Output of a DFT surrogate for possibly hypothetical materials:

CrRhPt2 (P4/mmm, No. 123) by ML-DFT-r2SCAN → ε2^inter(0.5 eV) 76
SrAl2Fe14Co3B7 (Immm, No. 71) by ML-DFT-r2SCAN → ε2^inter(0.5 eV) 73
Ti12Zn2CuPd6 (Pmm2) by ML-DFT-r2SCAN → ε2^inter(0.5 eV) 79
CaOsZn (Imma, No. 74) by ML-DFT-r2SCAN → ε2^inter(0.5 eV) 40.7
Ca8Ga3Si8Sb (Fmm2, No. 42) by ML-DFT-r2SCAN → ε2^inter(0.5 eV) 27.6
Mg14SbCu (Amm2, No. 38) by ML-DFT-r2SCAN → ε2^inter(0.5 eV) 172
AgTe2S (Cm, No. 8) by ML-r²SCAN+rVV10 → ε2^inter(0.5 eV) 17.3
MgSn2Al4 (Cmmm, No. 65) by ML-DFT-r2SCAN → ε2^inter(0.5 eV) 147
PdAg2Zn6 (P-62m) by ML-DFT-r2SCAN → ε2^inter(0.5 eV) 93
Re2ThSi6 (C222, No. 21) by ML-DFT-r2SCAN → ε2^inter(0.5 eV) 12.5
RhNb (Pmmn, No. 59) by ML-DFT-r2SCAN → ε2^inter(0.5 eV) 78
ScAl4 (Cmce, No. 64) by ML-DFT-r2SCAN → ε2^inter(0.5 eV) 74
SnYNi2 (Amm2, No. 38) by ML-DFT-r2SCAN → ε2^inter(0.5 eV) 50
HfPtAg (P4/nmm, No. 129) by ML-DFT-r2SCAN → ε2^inter(0.5 eV) 6.8
Ca2Zn3Ga5 (Ibam, No. 72) by ML-DFT-r2SCAN → ε2^inter(0.5 eV) 44.1
Cr2MoSi2 (P-6m2, No. 187) by ML-DFT-r2SCAN → ε2^inter(0.5 eV) 47
Cr4Rh7Pt (P-1, No. 2) by ML-DFT-r2SCAN → ε2^inter(0.5 eV) 172
Y14Zn16In7Pd (C2/m, No. 12) by ML-DFT-r2SCAN → ε2^inter(0.5 eV) 70
HfAl2CrGaRh (Pmmm, No. 47) by ML-DFT-r2SCAN → ε2^inter(0.5 eV) 39.6
Ta9MnMo2C12 (Ibam) by ML-DFT-r2SCAN → ε2^inter(0.5 eV) 79
Mg2Pd9Ga (P3m1, No. 156) by ML-DFT-r2SCAN → ε2^inter(0.5 eV) 100
YbHgSn (P63mc) by ML-DFT-r2SCAN → ε2^inter(0.5 eV) 31.6
Co4RhGe4 (I4/mmm) by ML-DFT-r2SCAN → ε2^inter(0.5 eV) 46
SrCaZnGe (F-43m) by ML-DFT-r2SCAN → ε2^inter(0.5 eV) 77